Machine-learning estimates, not calculations

I41/amd Mo2N(101) on F-43m ZnTe(110) / ML-predicted r²SCAN+rVV10 (remark: this method failed a lab check: work of separation) / work of interfacial separation 2.1 J/m2
Fm-3m LaSe(100) on P-3m1 Mg3Sb2(10-11) / ML-predicted r²SCAN+rVV10 (remark: this method failed a lab check: work of separation) / work of interfacial separation 1 J/m2
face-centered cubic Pd (111) on tetragonal TiAl3 (101) / ML-predicted r²SCAN+rVV10 / work of interfacial separation 4.6 J/m2
rutile-type IrO2 (101) on orthorhombic Mo2C (010) / ML-predicted r²SCAN+rVV10 / work of interfacial separation 4.2 J/m2
orthorhombic KO (110) on zircon-type ThSiO4 (100) / ML-predicted r²SCAN+rVV10 / work of interfacial separation 1.2 J/m2
tetragonal Mo2B (211) on orthorhombic Ag3Sn (100) / ML-predicted r²SCAN+rVV10 / work of interfacial separation 2.7 J/m2
MgCu2-type NdPt2 (100) on tetragonal ZnGa2Se4 (100) / ML-predicted r²SCAN+rVV10 (remark: this method failed a lab check: work of separation) / work of interfacial separation 1.8 J/m2
tetragonal GeO2 (100) on cubic CdSe (100) / ML-predicted r²SCAN+rVV10 / work of interfacial separation 0.5 J/m2
hexagonal ZrB2 (10-11) on tetragonal Hf5Te4 (100) / ML-predicted r²SCAN+rVV10 / work of interfacial separation 1.4 J/m2
cubic V3Si (110) on trigonal HfTe2 (0001) / ML-predicted r²SCAN+rVV10 / work of interfacial separation 1.8 J/m2
C11b TaNi2 (110) on bct In (101) / ML-predicted r²SCAN+rVV10 / work of interfacial separation 2.5 J/m2
hexagonal MgB2 (0001) on hexagonal WS2 (0001) / ML-predicted r²SCAN+rVV10 (remark: this method failed a lab check: work of separation) / work of interfacial separation 0.8 J/m2